However they are worded, all statements below give machine-learned estimates of the named method's results, not calculations or measurements. Some random noise has been added.

In the estimated HSE06 description of substitutional In and Ta at a site normally held by Ge side by side in germanium, the defect binding energy (pair and separate parts all uncharged, positive means bound) is about 0.22 eV.
The estimated HSE06 functional places the defect binding energy (pair and separate parts all uncharged, positive means bound) for substitutional Be on the Ge site adjacent to the Ag_i defect in SiGe at 1.71 eV.
Estimated work of separation (relaxed separated slabs minus the joined interface, per unit area, with the impurity on its preferred side) for Au(001) on Sc2O3(110) (bixbyite structure) with H at a dose of 5.9e14 cm^-2 between them (remark: not checked against measurements) (estimated r2SCAN): 0.6 J/m².
Estimated HSE06 predicts the binding energy (cost of moving the two defects far apart, all species neutral) for monolayer MoSe2 containing an adsorbed vanadium atom and the Te_Se substitutional defect as nearest neighbours to be about -0.31 eV.
When the Lu5Si3 (relaxed from COD 7222809)/Si(001) heterointerface hosting an extra Mn atom between lattice sites (remark: an idealized interface) is treated with estimated r2SCAN, the best-site segregation energy (interface minus semiconductor interior) is -2.40 eV.
At the estimated HSE06 level, the neutral-state binding energy for the first-neighbour pair formed by the Hf-on-Mo substitution and one Co atom adsorbed on the sheet in monolayer MoSe2 is 2.2 eV.
For the NiAl(110)/B-ended YB2(0001) (aluminium diboride structure) junction incorporating a sheet density of 7.4e14 H atoms per cm² (remark: not checked against measurements), the relaxed work of separation expected from estimated r2SCAN is about 2.2 J/m².
The segregation energy (dopant energy at the best interface site minus that inside the semiconductor) obtained with estimated r2SCAN for Sb at a site normally held by Si placed at the ReSi-on-SiGe(001) interface (remark: an idealized interface) is -1.25 eV.
